Estimated by a model fitted to DFT

With ML-r2SCAN, we obtain for C migration by the interstitial mechanism in SnO2 (P42/mnm) (rutile, charge +2) a migration barrier of 1.32 eV.